Estimates for ideal, clean interfaces

| compound | method | remark | work of separation [J m⁻²] |
|---|---|---|---|
| Fm-3m LaP(100) on P4/nmm LaSF(001) | estimated r²SCAN+rVV10 | - | 0.5 |
| Sc5Si3 (10-10)/Sr2Nb2O7 (010) interface | estimated r²SCAN+rVV10 | this method failed a lab check: work of separation | 2.41 |
| N-terminated Ta2N (−12−11) with a Rh (001) overlayer | estimated r²SCAN+rVV10 | this method has passed no lab check, and failed one on pairs that react | 4.87 |
| FeB (001)/TaAs2 (20-1) interface | estimated r²SCAN+rVV10 | - | 2.57 |
| GeS (001)/RbO (001) interface | estimated r²SCAN+rVV10 | - | 0.29 |
| Cmcm SrSn(111) on Pm-3m VIr3(110) | estimated r²SCAN+rVV10 | - | 3.21 |
| Ir3Si (101)/Y2Si2O7 (110) interface | estimated r²SCAN+rVV10 | this method failed a lab check: work of separation | 1.22 |
| AgInS2 (110)/CaMg2Sb2 (0001) interface | estimated r²SCAN+rVV10 | - | 0.93 |
| TiAl-terminated Ti3AlC (111) with a Pb (111) overlayer | estimated r²SCAN+rVV10 | this method has passed no lab check, and failed one on pairs that react | 2.15 |
| TiAl (101)/V3Sn (100) interface | estimated r²SCAN+rVV10 | - | 3.58 |
| HoTl (111)/AuZn (100) interface | estimated r²SCAN+rVV10 | - | 2.56 |
| RuO2 (101)/CaCd2P2 (0001) interface | estimated r²SCAN+rVV10 | this method failed a lab check: work of separation | 0.78 |